Machine-learning estimates, not calculations

| compound | functional | remark | work of separation per unit area [J/m^2] |
|---|---|---|---|
| Fm-3m Cu(110) on Cc Cu2SiSe3(010) | ML-predicted r2SCAN+rVV10 | this method failed a lab check: work of separation | 1.54 |
| tetragonal YSi2(001) covered by TiIr3(111) | ML-predicted r2SCAN+rVV10 | - | 4.15 |
| TaSb2(001) covered by TaRu(101) | ML-predicted r2SCAN+rVV10 | - | 3.76 |
| TiO(20-1) covered by V(100) | ML-predicted r2SCAN+rVV10 | - | 4.47 |
| YSi(010) covered by In(110) | ML-predicted r2SCAN+rVV10 | - | 1.53 |
| MoSe2(0001) covered by AuSn(10-10) | ML-predicted r2SCAN+rVV10 | this method failed a lab check: work of separation | 0.46 |
| Bi2O3(10-1) covered by Pt3Ge(112) | ML-predicted r2SCAN+rVV10 | this method failed a lab check: work of separation | 0.75 |
| Rb2HgO2(110) covered by GdNbO4(010) | ML-predicted r2SCAN+rVV10 | - | 0.64 |